Predictions of a model fitted to DFT for known or invented materials

With ML-r²SCAN, we obtain for AuBS2 (No. 122) a formation energy of -0.1 eV/atom.

Calculations on an interstitial H atom (H_i) in BiSnSbO6 (No. 163) with ML-HSE06 (remark: further charges may be stable) yield a transition level above valence band (+1/0) of 3.0 eV.

Calculations on a-Al6As14Se80 with ML-r2SCAN+rVV10 (remark: a learned potential made the glass) yield a Young's modulus of 14 GPa.

With ML-HSE06, we obtain for an O self-interstitial (O_i) in Ca3Zr2O7 (No. 139) (remark: further charges may be stable) a transition level above valence band (+1/0) of 0.6 eV.

Calculations on the (100) surface of Ba8SrNb2Zn2Pt8 (P-1) with ML-r²SCAN yield an adsorption energy of CO by r2SCAN of -1.5 eV.

With ML-r²SCAN, we obtain for Ba10YBi9O30 (P-1) a hole mass of 0.8 m_e.

With ML-HSE06, we obtain for K2HgF4 (No. 139) an electronic permittivity of 2.2.

Calculations on Ba2Y2O5 (C2/m) with ML-r²SCAN yield an electronic permittivity of 3.9.

With ML-HSE06, we obtain for N at the S position (NS) in InPS4 (No. 82) (remark: further charges may be stable) a transition level above valence band (0/-1) of 1.0 eV.

Calculations on Ti2TaO3 (No. 123) with ML-r²SCAN yield a plasma frequency of 4.3 eV.

With ML-r²SCAN, we obtain for a neutral vacancy on the Se sublattice (VSe) in EuZr7RuSe5 (No. 71) (Se-rich) a formation energy of 4.3 eV.

Calculations on PdAs2S4 (Imma) with ML-HSE06+D3 yield a formation energy of -0.1 eV/atom.

Calculations on the potassium magnesium fluoride (110)/LiAlGe(110) interface with ML-r2SCAN+rVV10 with HSE06 band edges yield a valence offset (film less substrate) of -7.2 eV.

With ML-r2SCAN and r2SCAN+rVV10, we obtain for SrSb2RuN2O13 (No. 148) a static dielectric constant of 11.

With ML-r²SCAN, we obtain for CsLaSiSe4 (No. 4) a static dielectric constant of 10.

With ML-r²SCAN, we obtain for Mn3Ta7O20 (Cmmm) a shear modulus of 89 GPa.

With ML-r2SCAN+rVV10, we obtain for HgZnS2 (No. 33) a hole mass of 1.0 m_e.

With ML-r2SCAN+rVV10, we obtain for Co2FeAl(110) grown on copper aluminum disulfide (101) (remark: this method failed a lab check) a work of separation of 1.6 J/m².

Calculations on a neutral vacancy on the P sublattice (VP) in titanium phosphide (No. 225) (P-rich) with ML-r²SCAN yield a formation energy of 3.0 eV.

Calculations on rubidium chromate (No. 62) with ML-HSE06 yield an electronic permittivity of 2.7.

With ML-r²SCAN, we obtain for Rb3Ir2H9 (No. 194) (remark: without LO-TO splitting) a highest zone-center phonon of 2221 cm-1.

With ML-r2SCAN+rVV10, we obtain for the (100) surface of Li5PS4Cl2 (Amm2) an ionization potential of 6.2 eV.

With ML-r²SCAN, we obtain for the (110) facet of S15CrTe16 (No. 229) a surface energy of 0.1 J/m2.

Calculations on B3AsS3 (No. 161) with ML-r²SCAN yield a formation energy of -0.3 eV/atom.

Calculations on monolayer MoS2 on Pt(100) with ML-r2SCAN+rVV10 yield a unrelaxed work of separation of 1.7 J/m².

With ML-r²SCAN, we obtain for CoCu4Ni5Pt4 (No. 166) a plasma frequency of 5.4 eV.

Calculations on Zn12In4AsN7 (No. 160) with ML-r²SCAN yield a bulk modulus of 94 GPa.

With ML-r²SCAN, we obtain for a neutral vacancy on the O sublattice (VO) in C16H17NO4S2 (No. 2) (O-rich) a formation energy of 1.9 eV.

With ML-r2SCAN+rVV10, we obtain for C9H6O12S4Zn4 (No. 160) a hole mass of 7 m_e.

Calculations on Hf5Al3Ni2Mo3W3 (No. 99) with ML-r²SCAN yield an estimated band gap of 0.0 eV.

With ML-HSE06 on a learned potential's paths, we obtain for V_Cd migration in Cd4Se3S (No. 215) (ion charge: 2, path: the easiest) a migration barrier of 0.9 eV.

Calculations on a-Si0.68P0.28Ge0.04O2.14 with ML-r2SCAN+rVV10 (remark: a learned potential made the glass) yield a density of 2.4 g/cm³.